## CaTiF6 (calcium hexafluorotitanate) in C2/m, (20-1) slab
ML-r2SCAN results
IP: 9.87 eV

## Ca2PuNpPb2O11 (110) in P-1
ML-r2SCAN results
IP: 5.76 eV

## Th5N4H8 (001) in P-1
ML-r2SCAN results
IP: 4.35 eV

## KHgAlO3 (111) in C2/c
ML-r2SCAN results
IP: 4.86 eV

## Cs2Ga2OSe3 (110) in P-1
ML-r2SCAN results
IP: 4.58 eV

## LaN in P63mc, (10-10) surface
ML-r2SCAN results
IP: 2.30 eV

## Sc2ZrTaN5 (001) in Cm
ML-r2SCAN results
IP: 4.93 eV

## NiSeO4 (nickel selenate) in P2_1/c, (12-1) slab
ML-r2SCAN+U results
IP: 8.14 eV

## ZnAlAsTe (11-20) in R3m
ML-r2SCAN results
IP: 5.48 eV

## Be12Zn8PoTe3Se16 (10-11) in P3m1
ML-r2SCAN+rVV10 results
IP: 5.33 eV

## Ca5PdO6 in C2/m, (31-3) surface
ML-r2SCAN results
IP: 3.66 eV

## CsNaTe (001) in P4/nmm
ML-r2SCAN results
IP: 3.00 eV

## RbEuOH (201) in Pna2_1
ML-r2SCAN results
IP: 1.35 eV

## Hf2(CN2)N2 in P63/mmc, (10-10) surface
ML-r2SCAN results
IP: 5.57 eV

## TbGaO3 in P63cm, (11-20) surface
ML-r2SCAN results
remark: 4f levels left out
IP: 6.13 eV

## Zn2SiO4 in Fd-3m, (100) surface
ML-r2SCAN results
IP: 7.12 eV

## Si2B11P (010) in Cmc2_1
ML-r2SCAN results
IP: 5.19 eV

## NaIrO2 (0001) in R-3
ML-r2SCAN results
IP: 1.31 eV

## Rb2ZnHfSe4 (101) in I-42m
ML-r2SCAN results
IP: 4.87 eV

## V2Mn3O8 (110) in Pmn2_1
ML-r2SCAN+U+rVV10 results
IP: 6.12 eV

## Y2I2Cl (10-2) in C2/m
ML-r2SCAN results
IP: 4.02 eV

## BeSiAs2 (110) in I-42d
ML-r2SCAN+rVV10 results
IP: 5.47 eV

## Bi2Sn3S6 (10-1) in C2/m
ML-r2SCAN+rVV10 results
IP: 4.64 eV

## RbBaAsS4 (10-1) in P2_1/m
ML-r2SCAN+rVV10 results
IP: 4.83 eV